{"compound": "P1 Sr1", "space_group": "#189", "system": "for T = 300 K", "method": "ML-r²SCAN+rVV10", "lattice thermal conductivity (c) [W/(m K)]": 6}
{"compound": "Bi8 Pd3 Rb2 S10 Te6", "space_group": "#87", "system": "for T = 300 K", "method": "ML-r²SCAN+rVV10", "lattice thermal conductivity (c) [W/(m K)]": 0.7}
{"compound": "CsKCrF6", "space_group": "Cm", "system": "at 300 K", "method": "ML-DFT (r2SCAN)", "lattice thermal conductivity (c) [W/(m K)]": 0.7}
{"compound": "Zn2OS", "space_group": "Cm", "system": "at 300 K", "method": "ML-DFT (r2SCAN)", "lattice thermal conductivity (c) [W/(m K)]": 17}
{"compound": "I5 S2 Se3 Sm5", "space_group": "#15", "system": "for T = 300 K", "method": "ML-r²SCAN+rVV10", "lattice thermal conductivity (c) [W/(m K)]": 0.6}
{"compound": "Ba5As2O2", "space_group": "P4/mmm", "system": "at 300 K", "method": "ML-r²SCAN+rVV10", "lattice thermal conductivity (c) [W/(m K)]": 0.8}
{"compound": "In1 La3 S7 Si1", "space_group": "#173", "system": "for T = 300 K", "method": "ML-DFT (r2SCAN)", "lattice thermal conductivity (c) [W/(m K)]": 1.6}
{"compound": "Cs1 La1 S2", "space_group": "#166", "system": "for T = 300 K", "method": "ML-r²SCAN+rVV10", "lattice thermal conductivity (c) [W/(m K)]": 2.2}
{"compound": "Y2BeGeO6", "space_group": "P21/c", "system": "at 300 K", "method": "ML-r²SCAN+U", "lattice thermal conductivity (c) [W/(m K)]": 8}
{"compound": "K2CaGe2O5(CO3)", "space_group": "P6322", "system": "at 300 K", "method": "ML-DFT (r2SCAN)", "lattice thermal conductivity (c) [W/(m K)]": 1.3}
{"compound": "Ca1 In4 Se7", "space_group": "#1", "system": "for T = 300 K", "method": "ML-DFT (r2SCAN)", "lattice thermal conductivity (c) [W/(m K)]": 0.6}
{"compound": "Nd1 O2 Rb1", "space_group": "#141", "system": "for T = 300 K", "method": "ML-DFT (r2SCAN)", "lattice thermal conductivity (c) [W/(m K)]": 2.9}
{"compound": "SrCaGe2N4", "space_group": "Fmm2", "system": "at 300 K", "method": "ML-DFT (r2SCAN)", "lattice thermal conductivity (c) [W/(m K)]": 3.4}
{"compound": "Ba1 Na2 Nb2 O7", "space_group": "#44", "system": "for T = 300 K", "method": "ML-DFT (r2SCAN)", "lattice thermal conductivity (c) [W/(m K)]": 1.7}
{"compound": "Al2 O7 Sb2 Sr1", "space_group": "#148", "system": "for T = 300 K", "method": "ML-DFT (r2SCAN)", "lattice thermal conductivity (c) [W/(m K)]": 2.4}
{"compound": "strontium metaborate", "space_group": "#14", "system": "for T = 300 K", "method": "ML-DFT (r2SCAN)", "lattice thermal conductivity (c) [W/(m K)]": 8}
{"compound": "Be1 Bi2 Se4", "space_group": "#146", "system": "for T = 300 K", "method": "ML-r²SCAN+rVV10", "lattice thermal conductivity (c) [W/(m K)]": 0.8}
{"compound": "In1 N3 W1", "space_group": "#63", "system": "for T = 300 K", "method": "ML-DFT (r2SCAN)", "lattice thermal conductivity (c) [W/(m K)]": 23}
{"compound": "CsVCl3", "space_group": "P63/mmc", "system": "at 300 K", "method": "ML-r²SCAN+U+rVV10", "lattice thermal conductivity (c) [W/(m K)]": 4}
{"compound": "Ag1 In1 La2 S5", "space_group": "#36", "system": "for T = 300 K", "method": "ML-DFT (r2SCAN)", "lattice thermal conductivity (c) [W/(m K)]": 0.9}
{"compound": "Ba2AsO3N", "space_group": "Pnma", "system": "at 300 K", "method": "ML-DFT (r2SCAN)", "lattice thermal conductivity (c) [W/(m K)]": 1.1}
{"compound": "Cs1 Ga1 La2 S5", "space_group": "#14", "system": "for T = 300 K", "method": "ML-DFT (r2SCAN)", "lattice thermal conductivity (c) [W/(m K)]": 0.9}
{"compound": "Cu1 Fe2 O8 Pt3", "space_group": "#25", "system": "for T = 300 K", "method": "ML-r²SCAN+U", "lattice thermal conductivity (c) [W/(m K)]": 13}
{"compound": "O7 P2 Sn1 V1", "space_group": "#5", "system": "for T = 300 K", "method": "ML-r²SCAN+U", "lattice thermal conductivity (c) [W/(m K)]": 1.8}
{"compound": "Cr3 Ga1 Hf1 Te8", "space_group": "#160", "system": "for T = 300 K", "method": "ML-DFT (r2SCAN)", "lattice thermal conductivity (c) [W/(m K)]": 3.2}
{"compound": "Ga1 Mo1 O4", "space_group": "#14", "system": "for T = 300 K", "method": "ML-DFT (r2SCAN)", "lattice thermal conductivity (c) [W/(m K)]": 9}
{"compound": "Br2 O9 Ra5 Ru2", "space_group": "#194", "system": "for T = 300 K", "method": "ML-DFT (r2SCAN)", "lattice thermal conductivity (c) [W/(m K)]": 1.0}
{"compound": "Bi1 S3 Y1", "space_group": "#11", "system": "for T = 300 K", "method": "ML-r²SCAN+rVV10", "lattice thermal conductivity (c) [W/(m K)]": 1.5}
{"compound": "Ca4Nd2O9", "space_group": "P4/nmm", "system": "at 300 K", "method": "ML-DFT (r2SCAN)", "lattice thermal conductivity (c) [W/(m K)]": 2.3}
{"compound": "Ba1 La2 Mn1 Te5", "space_group": "#140", "system": "for T = 300 K", "method": "ML-DFT (r2SCAN)", "lattice thermal conductivity (c) [W/(m K)]": 0.6}
{"compound": "Bi1 Cu1 Te2", "space_group": "#12", "system": "for T = 300 K", "method": "ML-r²SCAN+rVV10", "lattice thermal conductivity (c) [W/(m K)]": 0.8}
{"compound": "SmNd2O4Br", "space_group": "P4/mmm", "system": "at 300 K", "method": "ML-DFT (r2SCAN)", "lattice thermal conductivity (c) [W/(m K)]": 1.5}